According to ML-r²SCAN, La₉InGe₃S₂₁ (R3, #146) (at 300 K) has a kL (no isotope scattering) of 1.34 W/mK.

At the ML-r2SCAN+U level, Mg₁₄NiMnO₁₆ (magnesium nickel manganese oxide) (P4/mmm, #123) (at 300 K) shows a kL (no isotope scattering) of 30.1 W/mK.

According to ML-r²SCAN, Sb2GeO5 (Cmc21) has a κL (avg., isotopically pure, 300 K, r2SCAN-BTE) of 1.77 W/mK.

At the ML-r²SCAN level, SmSbO₄ (I4₁/amd, #141) (at 300 K) shows a kL (no isotope scattering) of 8.4 W/mK.

According to ML-r²SCAN, CaLaGa3OS6 (P21) (at 300 K) has a kL (no isotope scattering) of 1.52 W/mK.

At the ML-r2SCAN+rVV10 level, Cs6In2Si3P16 (Ibam) shows a κL (avg., isotopically pure, 300 K, r2SCAN-BTE) of 0.92 W/mK.

According to ML-r2SCAN+rVV10, Al₆Bi₂Te₇Se (P1, #1) (temperature: 300) has a κL (avg., isotopically pure, 300 K, r2SCAN-BTE) of 2.67 W/mK.

At the ML-r²SCAN level, PbB2O4 (Pccn) shows a κL (avg., isotopically pure, 300 K, r2SCAN-BTE) of 3.4 W/mK.

At the ML-r2SCAN+U level, Li2CoTi4O4(PO4)4 (P1) (at 300 K) shows a kL (no isotope scattering) of 2.78 W/mK.

According to ML-r2SCAN+rVV10, Tl₂Te₃ (thallium telluride) (C2/c, #15) (at 300 K) has a kL (no isotope scattering) of 0.36 W/mK.

At the ML-r2SCAN+rVV10 level, Sr₂Al₂Se₅ (strontium aluminum selenide) (C2/c, #15) (at 300 K) shows a kL (no isotope scattering) of 0.99 W/mK.

At the ML-r2SCAN+rVV10 level, TiPt₂Se₆ (titanium platinum selenide) (R3, #146) (at 300 K) shows a kL (no isotope scattering) of 12.3 W/mK.

According to ML-r²SCAN, Sr3IrO6 (R-3) (at 300 K) has a kL (no isotope scattering) of 5.8 W/mK.

At the ML-r2SCAN+rVV10 level, AlGeBSe₄ (P1̄, #2) (at 300 K) shows a kL (no isotope scattering) of 2.85 W/mK.

According to ML-r²SCAN, Ba₅Pt₂O₉(O₂) (P1, #1) (at 300 K) has a kL (no isotope scattering) of 1.07 W/mK.

At the ML-r²SCAN level, KNa₂BeB₃N₄ (P4₁, #76) (at 300 K) shows a kL (no isotope scattering) of 2.14 W/mK.

According to ML-r²SCAN, Ca₂GaTaO₆ (calcium gallium tantalum oxide) (I4/m, #87) (at 300 K) has a kL (no isotope scattering) of 5.1 W/mK.

At the ML-r2SCAN+rVV10 level, K₃LiNi₂Ge₂O₈ (Pca2₁, #29) (temperature: 300) shows a κL (avg., isotopically pure, 300 K, r2SCAN-BTE) of 1.22 W/mK.

According to ML-r2SCAN+rVV10, Te₂H₆MnO₆P₂ (P1̄, #2) (at 300 K) has a kL (no isotope scattering) of 1.61 W/mK.

According to ML-r²SCAN, CsPtIO₆ (P312, #149) (at 300 K) has a kL (no isotope scattering) of 6.3 W/mK.

According to ML-r2SCAN+rVV10, Nb₂Ni₃Se₈ (niobium nickel selenide) (Pbam, #55) (at 300 K) has a kL (no isotope scattering) of 10.0 W/mK.

According to ML-r2SCAN+rVV10, CuAuAl₂S₄ (copper gold aluminum sulfide) (I4̄2m, #121) (at 300 K) has a kL (no isotope scattering) of 1.34 W/mK.

According to ML-r²SCAN, BaNaBr₂Cl (P3m1, #156) (at 300 K) has a kL (no isotope scattering) of 0.85 W/mK.

At the ML-r2SCAN+rVV10 level, K₂TeCl₄ (P4/mmm, #123) (at 300 K) shows a kL (no isotope scattering) of 0.80 W/mK.